Predictions of a model fitted to DFT for known or invented materials (not first-principles results)

1. Mg8Al2Ga (#12): ML-r2SCAN meta-GGA highest plasma frequency ω_p in any direction 6.59 eV
2. amorphous Te0.69Si0.22Se0.09: ML-r2SCAN+rVV10 (remark: a learned potential made the glass) mean coordination 2.5